Estimates, from a fitted model

# ML-estimated forbidden gap [electron-volts]; ML-estimated characteristic Debye temperature [K]; ML-estimated melting point [kelvin]; ML-estimated highest Γ-point phonon frequency [cm⁻¹]
TlSnRhSe4: 0.89 161 968 248
Cl3 H2 K1 O9 (space group P1): 7.79 245 376 1727
Ag2ZnSn0.9Ge0.1S4: 2.00 234 1203 365
Ge1 Li1 Rb1 S3: 3.11 234 902 487
CaCl0.9H0.1F: 7.66 365 1105 549
F11 Li3 Ni2 Sr2: 5.44 421 1252 589
Nb3 Nd1 O12 Sr3: 4.19 428 1855 852
CdI1.88F0.12: 3.40 124 748 186